Estimated by a model fitted to DFT

3C-SiC, Si-vacancy-assisted migration of Si-site Lu, q=+3
functional: surrogate DFT (r2SCAN)
migration barrier: 5.73 eV